Surrogate-model predictions

crystal, functional, remark, result
Pd₂Si(0001) on Sr₂Ru₃O₁₀(100), surrogate r2SCAN+rVV10, -, ideal work of separation (W_sep) 1.88 J/m²
CdBr₂(0001) on ZrSe₂(0001), surrogate r2SCAN+rVV10, -, ideal work of separation (W_sep) 0.24 J/m²
Al3Sc(111) on Al-ended Nb2AlC(0001) (211 MAX structure), surrogate r2SCAN+rVV10, "this method has passed no lab check, and failed one on pairs that react", separation work 2.59 J/m²
Ir₃Ge₇(110) on Cr₂AlC(0001), surrogate r2SCAN+rVV10, -, ideal work of separation (W_sep) 4 J/m²
Co₂MnGa(110) on SiS₂(110), surrogate r2SCAN+rVV10, this method failed a lab check: work of separation, ideal work of separation (W_sep) 0.56 J/m²
Immm RbO(011) on R-3c GaF3(0001), surrogate r2SCAN+rVV10, -, ideal work of separation (W_sep) 0.84 J/m²
P-3m1 MgI2(01-11) on R-3m RbTbSe2(10-11), surrogate r2SCAN+rVV10, -, ideal work of separation (W_sep) 0.56 J/m²
TaN-terminated TaN(0001) (ε-TaN structure)–Pb(001) interface, surrogate r2SCAN+rVV10, "this method has passed no lab check, and failed one on pairs that react", separation work 1.05 J/m²
Hf₂Ge(112) on CdTe(111)A, surrogate r2SCAN+rVV10, this method failed a lab check: work of separation, ideal work of separation (W_sep) 1.55 J/m²
Ce(111) on BN(0001) (layered boron nitride structure), surrogate r2SCAN+rVV10, this method failed its lab check, separation work 0.33 J/m²
Co₂MnSi(111) on Sr₄P₂O(001), surrogate r2SCAN+rVV10, this method failed a lab check: work of separation, ideal work of separation (W_sep) 1.61 J/m²
Ni₂In₃(0001) on HfN(100), surrogate r2SCAN+rVV10, -, ideal work of separation (W_sep) 1.72 J/m²